InLa₁₄Mg in P4/mmm, No. 123 by ML-r2SCAN meta-GGA -> reflectance at 650 nm 72.6 %
Ag₂As₂Pd₃ in P422, No. 89 by ML-r2SCAN meta-GGA -> reflectance at 650 nm 56.1 %
BGe₂Pt₆ in P4/mmm, No. 123 by ML-r2SCAN meta-GGA -> reflectance at 650 nm 59.9 %
La9Al8Ga4Rh3 in P4/mmm by ML-r2SCAN meta-GGA -> reflectance at 650 nm 57.1 %
Cu₃IrNi₈ in R3m, No. 160 by ML-r2SCAN meta-GGA -> reflectance at 650 nm 68.6 %
Ir₆Si₄Y in P-6m2, No. 187 by ML-r2SCAN meta-GGA -> reflectance at 650 nm 48.5 %
OsRe₅Zr₃ in R-3, No. 148 by ML-r2SCAN meta-GGA -> reflectance at 650 nm 63.4 %
Po2Te in P3112 by ML-r²SCAN+rVV10 -> reflectance at 650 nm 79.8 %
Sc3Pt2Zn4 in P21/c by ML-r2SCAN meta-GGA -> reflectance at 650 nm 60.3 %
Ba₂Ni₂Pt in R-3m, No. 166 by ML-r²SCAN+rVV10 -> reflectance at 650 nm 45.4 %
Sc16Fe4P2O3 in C2 by ML-r2SCAN meta-GGA -> reflectance at 650 nm 49.1 %
ordered SnSb₂Se₀.₇₅S₀.₂₅ in I4/mmm, No. 139 by ML-r²SCAN+rVV10 -> reflectance at 650 nm 69.8 %
FePtTa₂ in P4₂/mmc, No. 131 by ML-r2SCAN meta-GGA -> reflectance at 650 nm 59.9 %
CoGa₃Sc₄TiZr₅ in P1, No. 1 by ML-r2SCAN meta-GGA -> reflectance at 650 nm 54.5 %
SSc₆Si₂ in P-31m, No. 162 by ML-r2SCAN meta-GGA -> reflectance at 650 nm 46.5 %
LuTe₃ in Cmcm, No. 63 by ML-r²SCAN+rVV10 -> reflectance at 650 nm 68.1 %
CoRhSe4 in P21/c by ML-r2SCAN meta-GGA -> reflectance at 650 nm 45.5 %
S₂Sc₆SiTe₃ in C2/m, No. 12 by ML-r2SCAN meta-GGA -> reflectance at 650 nm 37.9 %
In₄La₉Sn₆Zn₈ in P6₃/mmc, No. 194 by ML-r2SCAN meta-GGA -> reflectance at 650 nm 55.8 %
Au₄Cu₂Rh₃ in C2/m, No. 12 by ML-r2SCAN meta-GGA -> reflectance at 650 nm 69.5 %
Sr3Ru2Ga7 in Cmmm by ML-r2SCAN meta-GGA -> reflectance at 650 nm 48.5 %
Au₆CuFeSc₈ in Imm2, No. 44 by ML-r2SCAN meta-GGA -> reflectance at 650 nm 49.1 %
IrMg₂Rh in Fm-3m, No. 225 by ML-r2SCAN meta-GGA -> reflectance at 650 nm 64.1 %
In₆MoTa in P4/mmm, No. 123 by ML-r2SCAN meta-GGA -> reflectance at 650 nm 53.1 %
Mg2HfIr3 in Cmmm by ML-r2SCAN meta-GGA -> reflectance at 650 nm 57.7 %
Al₅Au₉Ge₂MgSc₃ in Cmmm, No. 65 by ML-r2SCAN meta-GGA -> reflectance at 650 nm 62.1 %
Au₄Mg in I4/m, No. 87 by ML-r2SCAN meta-GGA -> reflectance at 650 nm 82.6 %
Cu₃LaPd in Pbcm, No. 57 by ML-r²SCAN+rVV10 -> reflectance at 650 nm 56.8 %
Ag₂AuSr in Cmcm, No. 63 by ML-r2SCAN meta-GGA -> reflectance at 650 nm 64.6 %
InNb₁₂Sn₃ in Pmmm, No. 47 by ML-r2SCAN meta-GGA -> reflectance at 650 nm 57.5 %
CuNi₃O in Pnma, No. 62 by ML-r2SCAN meta-GGA -> reflectance at 650 nm 52.4 %
Ag₄GaMoPd₆Pt₆ in Amm2, No. 38 by ML-r2SCAN meta-GGA -> reflectance at 650 nm 68.5 %